Compound & Symmetry & Method & Result \\
\hline
Rh3NiYLa & Pbcn, #60 & ML-r2SCAN meta-GGA & ratio of absorption cross-section to particle volume for a small sphere suspended in water at wavelengths of 700 to 1350 nm 3.89 μm²/μm³ \\
SrLa5K3 & P63/mcm & ML-r2SCAN meta-GGA & reflectance at a wavelength of 633 nm 65.2 % \\
NbSe2Br2 & P-1, #2 & ML-r2SCAN+rVV10 shifted to the HSE06 gap & absorption coefficient at 589 nm from direct transitions 1.0 per μm \\
ZrK3Sb3S8 & R-3m, #166 & ML-r2SCAN+rVV10 & volume per atom 26.2 A^3/atom \\